crystal & space group & theory & atomization energy per atom [eV atom⁻¹] \\
\hline
Ba₃CdSe & P2₁/m & ML-r2SCAN+rVV10 & 3.14 \\